# Output of a DFT surrogate

Task: estimate the ML-r²SCAN+rVV10, quasi-harmonic to first order result for cubic C18H26 (I23, cubic).
Answer: r2SCAN-calculated average linear thermal expansivity at T = 300 K 30.1 ppm/°C

Task: estimate the ML-r²SCAN, quasi-harmonic to first order result for tetragonal VMo4AsO12 (I4/mmm, tetragonal).
Answer: r2SCAN-calculated average linear thermal expansivity at T = 300 K 6.1 ppm/°C

Q: What does ML-r²SCAN, quasi-harmonic to first order give for tetragonal TaN4 (I4/m, tetragonal)?
A: The r2SCAN-calculated average linear thermal expansivity at T = 300 K is 10.4 ppm/°C.

Task: estimate the ML-r²SCAN+rVV10, quasi-harmonic to first order result for hexagonal Zr5Si3 (P6_3/mcm, hexagonal).
Answer: r2SCAN-calculated average linear thermal expansivity at T = 300 K 7.0 ppm/°C

Task: estimate the ML-r²SCAN, quasi-harmonic to first order result for orthorhombic Zr3BiN (Cmcm, orthorhombic).
Answer: r2SCAN-calculated average linear thermal expansivity at T = 300 K 8.7 ppm/°C

Q: What does ML-r²SCAN, quasi-harmonic to first order give for ScNb4Ru5 (P4/mmm)?
A: The r2SCAN-calculated average linear thermal expansivity at T = 300 K is 7.6 ppm/°C.

Task: estimate the ML-r²SCAN, quasi-harmonic to first order result for hexagonal SrPdP (P6_3/mmc, hexagonal).
Answer: r2SCAN-calculated average linear thermal expansivity at T = 300 K 13.2 ppm/°C

Q: What does ML-r²SCAN, quasi-harmonic to first order give for tetragonal TaCu2 (I4_1/amd, tetragonal)?
A: The r2SCAN-calculated average linear thermal expansivity at T = 300 K is 9.9 ppm/°C.

Task: estimate the ML-r2SCAN result for hexagonal Bi2Sn3O9 (P6_3/m, hexagonal).
Answer: α_V/3 at 300 K 3.8 ppm/°C

Q: What does ML-r²SCAN, quasi-harmonic to first order give for hexagonal molybdenum tetraboride (MoB4) (P6_3/mmc, hexagonal)?
A: The r2SCAN-calculated average linear thermal expansivity at T = 300 K is 4.2 ppm/°C.

Task: estimate the ML-r2SCAN result for orthorhombic Zr2Sn2In (Amm2, orthorhombic).
Answer: α_V/3 at 300 K 11.4 ppm/°C

Task: estimate the ML-r2SCAN result for tetragonal In2CoGeB2 (I-4, tetragonal).
Answer: α_V/3 at 300 K 10.9 ppm/°C